{"compound": "Al2Ca3Cu12Mn4Sc3", "space_group": "Pm, #6", "method": "ML-r2SCAN", "estimated E_g [eV]": 0.00}
{"compound": "Au4Ir2Pt5Rh5", "space_group": "Pbam, #55", "method": "ML-r2SCAN", "estimated E_g [eV]": 0.00}